Surrogate-model predictions

When the complex formed by zirconium on the scandium site and titanium on the scandium site in bixbyite scandium sesquioxide is calculated with estimated DFT-HSE06 (remark: shallow levels aren't counted), the (+2/+1) level's depth below the conduction band minimum is 1.94 eV.
When the complex formed by magnesium on the yttrium site and potassium on the yttrium site in cubic yttrium sesquioxide in Ia-3 is calculated with surrogate DFT-HSE06 (remark: shallow levels aren't counted), the (-1/-2) level relative to the valence band maximum is 1.76 eV.
We ran estimated DFT-HSE06 on the complex formed by copper in an interstitial position and zirconium on the lanthanum site in rhombohedral lanthanum aluminium oxide in R-3c (remark: shallow levels aren't counted) and found that its (+2/+1) level relative to the valence band maximum is 4.44 eV.
We ran ML-DFT-HSE06 on As on Ge's site next to Ca on Ge's site in rutile GeO2 in P42/mnm (remark: shallow levels aren't counted) and found that its (+2/+1) level relative to the valence band maximum is 0.01 eV.
We ran surrogate DFT-HSE06 on La on Hf's site next to interstitial N in HfSiO4 in I41/amd (remark: shallow levels aren't counted) and found that its (+2/+1) level's depth below the conduction band minimum is 5.92 eV.
We ran surrogate DFT-HSE06 on the complex formed by a native oxygen interstitial and aluminum on the hafnium site in o-hafnium(IV) oxide in Pca21 and found that its binding energy for Al_Hf^{-1} + O_i^{0} → (Al_Hf-O_i)^{-1} (> 0 is attractive) is 0.65 eV.
When K on Al's site next to Li on Al's site in zinc-blende AlAs in F-43m is calculated with estimated DFT-HSE06 (remark: shallow levels aren't counted), the (-2/-3) level relative to the valence band maximum is 1.5 eV.
When a vacancy of O next to interstitial Ga in beta-Ga2O3 in C2/m is calculated with ML-DFT-HSE06, the binding energy for V_O^{0} + Ga_i^{+1} + 2 e⁻ → (V_O-Ga_i)^{-1} (> 0 is attractive) is 1.13 eV.
We ran ML-DFT-HSE06 on Y on Ga's site next to interstitial N in wurtzite GaN in P63mc and found that its binding energy for Y_Ga^{0} + N_i^{-1} → (Y_Ga-N_i)^{-1} (> 0 is attractive) is 0.52 eV.
When Nb on Sn's site next to W on Sn's site in rutile SnO2 in P42/mnm is calculated with ML-estimated DFT-HSE06, the binding energy for Nb_Sn^{+1} + W_Sn^{0} → (Nb_Sn-W_Sn)^{+1} (> 0 is attractive) is 0.22 eV.
When the complex formed by hydrogen in an interstitial position and yttrium on the aluminum site in α-aluminum(III) oxide is calculated with ML-estimated DFT-HSE06, the binding energy for Fermi energy at the conduction band edge (> 0 is attractive) is 0.45 eV.
When germanium diffusing interstitially in red copper oxide in Pn-3m (cuprite, charge state 0) is calculated with estimated DFT-r2SCAN, the migration barrier is 0.51 eV.
We ran ML-estimated DFT-HSE06 on the complex formed by lithium in an interstitial position and germanium on the carbon site in 4H-carborundum (remark: shallow levels aren't counted) and found that its (+1/-1) level relative to the valence band maximum is 3.09 eV.
We ran ML-predicted DFT-HSE06 on interstitial Co next to interstitial F in monoclinic ZrO2 in P21/c and found that its binding energy for Co_i^{-1} + F_i^{-1} → (Co_i-F_i)^{-2} (> 0 is attractive) is 0.21 eV.
When the complex formed by potassium on the zinc site and arsenic on the selenium site in zinc-blende ZnSe is calculated with ML-DFT-HSE06, the binding energy for As_Se^{+1} + K_Zn^{+1} → (As_Se-K_Zn)^{+2} (> 0 is attractive) is 0.98 eV.
We ran ML-predicted DFT-HSE06 on Zr on Zn's site next to a vacancy of O in wurtzite ZnO in P63mc (remark: shallow levels aren't counted) and found that its (+4/+2) level relative to the valence band maximum is 0.85 eV.
We ran ML-DFT-r2SCAN on carbon-vacancy-assisted migration of carbon-site antimony in carbon in Fd-3m (diamond-cubic, charge state +1) and found that its migration barrier is 10.5 eV.
When tin diffusing interstitially in yttrium aluminium garnet in Ia-3d (garnet, charge state +4) is calculated with ML-DFT-r2SCAN, the migration barrier is 1.65 eV.
When the complex formed by zirconium on the silicon site and germanium on the silicon site in β-trisilicon tetranitride in P63/m is calculated with surrogate DFT-HSE06, the binding energy for Ge_Si^{-2} + Zr_Si^{0} → (Ge_Si-Zr_Si)^{-2} (> 0 is attractive) is 0.65 eV.
When the complex formed by indium on the silicon site and boron on the silicon site in sinoite (disilicon dinitride oxide) is calculated with surrogate DFT-HSE06 (remark: shallow levels aren't counted), the (-1/-2) level's depth below the conduction band minimum is 4.37 eV.
When the complex formed by sodium in an interstitial position and manganese on the aluminum site in 2H-aluminium nitride is calculated with ML-DFT-HSE06 (remark: shallow levels aren't counted), the (0/-1) level's depth below the conduction band minimum is 0.04 eV.
When the complex formed by oxygen at a substitutional site and gold at a substitutional site in diamond cubic elemental silicon is calculated with ML-predicted DFT-HSE06, the binding energy for neutral defects (> 0 is attractive) is 2.1 eV.
We ran ML-DFT-HSE06 on the complex formed by phosphorus on the boron site and silver on the boron site in boron nitride in F-43m and found that its binding energy for Fermi energy at the valence band edge (> 0 is attractive) is -0.03 eV.
When the complex formed by magnesium on the zinc site and germanium on the zinc site in indium gallium zinc oxide in P2/m (ordered alloy structure) is calculated with surrogate DFT-HSE06, the binding energy for Fermi energy at the conduction band edge (> 0 is attractive) is 0.01 eV.